# Approximate values from a learned model for possibly hypothetical materials (not calculations)

La2In5Cu2PdPt6 (P312, trigonal) was studied in ML-r2SCAN, where its formation energy from the elements equals -0.70 eV/atom.

Within ML-r2SCAN, K3Ge(NO3)F6 (P63/mmc, hexagonal) is found to have a formation energy from the elements of -2.21 eV/atom.

Within ML-r²SCAN+rVV10, Rb2AtBrCl6 (I4/mmm, tetragonal) is found to have a formation energy from the elements of -1.20 eV/atom.

Within ML-r2SCAN, Cu4O (P6/mmm, hexagonal) is found to have a formation energy from the elements of -0.17 eV/atom.